# Estimates from a network trained on simulations for materials that may not exist (not simulated directly)

- PtN2Se2 [C2/m], As atom occupying a N lattice site: ML-HSE06 (remark: further charges may be stable) transition level above valence band (+1/0) 0.68 eV
- Cu3Pb on Al2O3: ML-r²SCAN (remark: a learned potential made the glass; this method failed a lab check) effective work function 4.18 eV
- Ni2Ga3 on c-BN(110): ML-r²SCAN interface energy 3.93 J/m²
- Fe5Co [Cmmm], (100) surface: ML-r²SCAN surface energy 2.61 J/m²
- Sr2BeGe2O7 [P-421m], at a temperature of 300 K: ML-r²SCAN isotopically pure lattice thermal conductivity 2.82 W/(m K)
- MgSiN2(100) (Pna21) on top of La2TiO5(001) (Pnma): ML-r2SCAN+rVV10 with HSE06 band edges valence offset (film less substrate) 1.50 eV
- amorphous hafnium-germanium-selenium (25 at.% Hf, 22 at.% Ge and 53 at.% Se): ML-r2SCAN+rVV10 (remark: a learned potential made the glass) density 7.08 g/cm³
- GaP(110) (F-43m) on top of SiGe(110) (F-43m): ML-r2SCAN+rVV10 with HSE06 band edges valence offset (film less substrate) -0.79 eV
- HoTi3 [P63/mmc], (10-13) surface: ML-r²SCAN surface energy 1.61 J/m²
- AlGaN2(0001) contacted by Ni: ML-r2SCAN with HSE06 band edges (remark: this method failed a lab check) electron barrier 2.37 eV
- Mg2VAgAu5 [Cm]: ML-r²SCAN phonon-limited resistivity at 300 K 26.8 μΩ cm
- Cs2TeO4 [I4/mmm]: ML-r²SCAN estimated band gap 2.06 eV
- Ti-ended PbTiO3(100) covered by La(001): ML-r2SCAN+rVV10 with HSE06 band edges electron barrier 0.22 eV
- YScMo2N6 [Pna21]: ML-HSE06 electronic permittivity 8.1
- Al(111) on NiSi(011) (MnP structure): ML-r2SCAN+rVV10 (remark: this method failed a lab check) work of separation 2.27 J/m²
- NaMn(SCN)3·3H2O [P-3]: ML-r2SCAN+rVV10 and HSE06 static dielectric constant 5.99
- Zn0.9375Hg0.0625Te–AlAs heterointerface grown on InAs(110): ML-HSE06 with spin–orbit coupling (remark: this method failed a lab check) hole barrier from the first layer into the second 0.19 eV
- RuMnO3 [R-3]: ML-PBEsol+U (remark: without LO-TO splitting) highest zone-center phonon 621 cm⁻¹
- platinum [Fm-3m], isolated Rh impurity: ML-r²SCAN heat of solution from its element -0.20 eV
- AlP(001) contacted by WIr3: ML-r2SCAN with HSE06 band edges (remark: this method failed a lab check) electron barrier 0.69 eV
- Au(001) on LaAlO3(11−20) (rhombohedral perovskite structure): ML-r2SCAN+rVV10 with HSE06 band edges electron barrier 2.04 eV
- Sr13CuP45 [R3m]: ML-r²SCAN electron effective mass 1.68 electron masses
- a-Si-B-Hf-O (cation ratio Si:B:Hf = 51:40:9): ML-r2SCAN+rVV10 (remark: a learned potential made the glass) density 2.64 g/cm³
- a-Sr28.8Y18.9Al4.7O14.3N33.3: ML-r2SCAN+rVV10 (remark: a learned potential made the glass) formation energy -1.85 eV/atom
- Ba [P63/mmc], dilute Al solute: ML-r²SCAN heat of solution from its element 0.06 eV
- IrInSn [F-43m], (110) surface: an ML model of the study of adsorption in HSE06+D4 (starting from r2SCAN's structures) adsorption energy of H2O by HSE06+D4 -0.48 eV
- amorphous iron-silicon (51 at.% Fe and 49 at.% Si): ML-r²SCAN (remark: a learned potential made the glass) formation energy 0.00 eV/atom
- Ce2Co2Al [P4/mmm]: ML-r²SCAN shear modulus 29.4 GPa
- amorphous SiO2/HfO2 interface modified by an oxide layer of 75 at.% Ta and 25 at.% Al on a cation basis: ML-r²SCAN (remark: a learned potential made the glass; this method failed a lab check; the HfO2 is largely crystalline) threshold shift -0.032 V
- c-BN(001) contacted by TaNi2Ga: ML-r2SCAN with HSE06 band edges (remark: this method failed a lab check) electron barrier 3.07 eV
- BaMg8Cu9Ge5 [R-3m]: ML-r²SCAN (remark: without LO-TO splitting) highest zone-center phonon 298 cm⁻¹
- Fe3Al(100) (Fm-3m) grown on KLuS2(0001) (R-3m): ML-r2SCAN+rVV10 (remark: this method failed a lab check) work of separation 0.29 J/m²